Surrogate-model predictions

With ML-r2SCAN+rVV10, we obtain for P63/mmc Co(0001) on Fm-3m NdTe(100) an ideal work of separation of 2.06 J m⁻².
With ML-r2SCAN+rVV10, we obtain for the B2 VTc (110)/trigonal BaZnO2 (01-12) interface (remark: this method failed a lab check: work of separation) an ideal work of separation of 2.12 J m⁻².
With ML-r2SCAN+rVV10, we obtain for the trigonal Tm2O2S (0001)/orthorhombic CsS (101) interface an ideal work of separation of 0.26 J m⁻².
Calculations on the oP10-CrB4 (001)/β-TeO3 (01-12) interface with ML-r2SCAN+rVV10 (remark: this method failed a lab check: work of separation) yield an ideal work of separation of 4.09 J m⁻².
Calculations on Pm-3m LaSn3(111) on I4/mmm In(001) with ML-r2SCAN+rVV10 yield an ideal work of separation of 1.09 J m⁻².
With ML-r2SCAN+rVV10, we obtain for the orthorhombic Y3Ge4 (001)/tetragonal CaMoO4 (001) interface (remark: this method failed a lab check: work of separation) an ideal work of separation of 1.15 J m⁻².
With ML-r2SCAN+rVV10, we obtain for an Au (001)/B-terminated MoB2 (0001) (rhombohedral MoB2 structure) stack (remark: this method has passed no lab check, and failed one on pairs that react) an ideal work of separation of 2.44 J m⁻².
With ML-r2SCAN+rVV10, we obtain for the L12 CuAu3 (110)/hexagonal AuSn (10-11) interface an ideal work of separation of 1.97 J m⁻².
Calculations on the hexagonal HfB2 (11-20)/SiO2 (110) [I-42d] interface with ML-r2SCAN+rVV10 (remark: this method failed a lab check: work of separation) yield an ideal work of separation of 2.51 J m⁻².
With ML-r2SCAN+rVV10, we obtain for the cubic TmMg (100)/orthorhombic NiGe (011) interface an ideal work of separation of 3.27 J m⁻².
Calculations on the marcasite-type NiSb2 (010)/orthorhombic Sr2Ge (100) interface with ML-r2SCAN+rVV10 (remark: this method failed a lab check: work of separation) yield an ideal work of separation of 1.5 J m⁻².
With ML-r2SCAN+rVV10, we obtain for the body-centered tetragonal In (101)/rhombohedral MoB2 (10-11) interface an ideal work of separation of 2.63 J m⁻².
With ML-r2SCAN+rVV10, we obtain for the Heusler Co2MnSn (111)/monoclinic TaON (100) interface (remark: this method failed a lab check: work of separation) an ideal work of separation of 2.1 J m⁻².
Calculations on the tetragonal Ta2Se (001)/α-V2C (110) interface with ML-r2SCAN+rVV10 yield an ideal work of separation of 2.23 J m⁻².
Calculations on R3m BaTiO3(11-20) on Pnnm OsP2(101) with ML-r2SCAN+rVV10 yield an ideal work of separation of 1.11 J m⁻².
Calculations on P-6m2 TaN(10-11) on Pnma SrNbO3(100) with ML-r2SCAN+rVV10 yield an ideal work of separation of 3.25 J m⁻².